Estimated by a model fitted to DFT

V(110)/LiAlSi(110) interface by ML-predicted r²SCAN+rVV10 (remark: this method failed a lab check: work of separation) → W_sep 3.38 J/m^2
HoAs(100)/ZnSe(100) interface by ML-predicted r²SCAN+rVV10 (remark: this method failed a lab check: work of separation) → W_sep 1.03 J/m^2
W2C(010)/Li2S(111) interface by ML-predicted r²SCAN+rVV10 (remark: this method failed a lab check: work of separation) → W_sep 1.6 J/m^2
R-3m NaInS2(10-11) on I41/amd TiO2(101) by ML-predicted r²SCAN+rVV10 → W_sep 0.42 J/m^2
YbPd(111)/NaInSe2(01-12) interface by ML-predicted r²SCAN+rVV10 (remark: this method failed a lab check: work of separation) → W_sep 1.88 J/m^2
P63/mmc Hf3Al3C5(0001) on P-6m2 ZrTe(11-20) by ML-predicted r²SCAN+rVV10 → W_sep 1.94 J/m^2
ZrN(100)/PtSb(10-10) interface by ML-predicted r²SCAN+rVV10 → W_sep 1.44 J/m^2
CoPt(001)/La2BiO2(101) interface by ML-predicted r²SCAN+rVV10 → W_sep 2.09 J/m^2